Estimated by a model fitted to DFT

fcc Au(111)/cubic YZn(110) by ML-predicted r²SCAN+rVV10 -> work of separation W$_{sep}$ 2.97 J/m2
tetragonal TaO$_{2}$(100)/orthorhombic SrCO$_{3}$(100) by ML-predicted r²SCAN+rVV10 (remark: this method failed a lab check: work of separation) -> work of separation W$_{sep}$ 1.37 J/m2
La(111)/W$_{2}$C(101) (ζ-Fe2N structure) interface by ML-predicted r²SCAN+rVV10 (remark: this method has passed no lab check, and failed one on pairs that react) -> work of separation W$_{sep}$ 3.24 J/m2
Fm-3m Pt(100) on Pm-3m BaSnO3(110) by ML-predicted r²SCAN+rVV10 (remark: this method failed a lab check: work of separation) -> work of separation W$_{sep}$ 1.87 J/m2
tetragonal Sn(110)/bcc W(110) by ML-predicted r²SCAN+rVV10 -> work of separation W$_{sep}$ 3.2 J/m2
Rh(001)/WB(112) (α-MoB structure) interface by ML-predicted r²SCAN+rVV10 (remark: this method has passed no lab check, and failed one on pairs that react) -> work of separation W$_{sep}$ 5.05 J/m2
wolframite InNbO$_{4}$(010)/tetragonal LaCuOSe(101) by ML-predicted r²SCAN+rVV10 -> work of separation W$_{sep}$ 0.76 J/m2
orthorhombic ZrGe$_{2}$(001)/B2 TbMg(100) by ML-predicted r²SCAN+rVV10 -> work of separation W$_{sep}$ 2.54 J/m2